Surrogate-model predictions

Calculations on the tantalum-manganese pair (Ta_Hf–Mnᵢ) in ferroelectric orthorhombic hafnia with estimated hybrid DFT (HSE06) yield a binding energy Eb ((Ta_Hf-Mnᵢ)[3-] formed from Ta_Hf[2-] + Mnᵢ[-], positive means attraction) of 0.75 eV.
Calculations on Ge on Si's site next to I on Si's site in 4H-SiC (space group P63mc) with estimated hybrid DFT (HSE06) yield a binding energy Eb (EF at the VBM, positive means attraction) of -0.13 eV.
With estimated hybrid DFT (HSE06), we obtain for the fluorine-carbon pair (F_O–Cᵢ) in alpha-aluminum oxide (space group R-3c, #167) a binding energy Eb (neutral pair from neutral constituents, positive means attraction) of 3.99 eV.
Calculations on the lithium-manganese pair (Li_Al–Mn_Al) in w-aluminum nitride with ML-estimated hybrid DFT (HSE06) yield a binding energy Eb (neutral pair from neutral constituents, positive means attraction) of 1.6 eV.